Estimated by a model fitted to DFT

Pm-3m YZn(110) on C2/m MgMoO4(010) by ML-predicted r²SCAN+rVV10 (remark: this method failed a lab check: work of separation) → ideal work of separation (W_sep) 0.69 J/m^2
PrMg(110) on MoSi₂(001) by ML-predicted r²SCAN+rVV10 → ideal work of separation (W_sep) 3.07 J/m^2
ZrSi(010) on Sc₃InN(110) by ML-predicted r²SCAN+rVV10 → ideal work of separation (W_sep) 1.88 J/m^2
Pm-3m ScPt(110) on Fd-3m LiGa(110) by ML-predicted r²SCAN+rVV10 → ideal work of separation (W_sep) 1.84 J/m^2
I4/mcm Nb5Si3(100) on Pm-3m YAg(110) by ML-predicted r²SCAN+rVV10 → ideal work of separation (W_sep) 2.77 J/m^2
HfN(100) on PdSb₂(111) by ML-predicted r²SCAN+rVV10 → ideal work of separation (W_sep) 2 J/m^2
Cr(110) on LaS(100) by ML-predicted r²SCAN+rVV10 → ideal work of separation (W_sep) 1.81 J/m^2
Th(100) on triclinic HfZrO₄(001) [baddeleyite (001)] by ML-predicted r²SCAN+rVV10 (remark: this method failed a lab check: work of separation) → ideal work of separation (W_sep) 2.41 J/m^2
Pt₂Si(101) on ZnRh₂O₄(110) by ML-predicted r²SCAN+rVV10 (remark: this method failed a lab check: work of separation) → ideal work of separation (W_sep) 2.14 J/m^2
NbGa₃(112) on monoclinic BiVO₄(010) by ML-predicted r²SCAN+rVV10 (remark: this method failed a lab check: work of separation) → ideal work of separation (W_sep) 1.38 J/m^2
Cu₃Al(100) on HfB₁₂(111) by ML-predicted r²SCAN+rVV10 → ideal work of separation (W_sep) 4.08 J/m^2
Ca₄P₂O(001) on CaS(100) by ML-predicted r²SCAN+rVV10 → ideal work of separation (W_sep) 0.54 J/m^2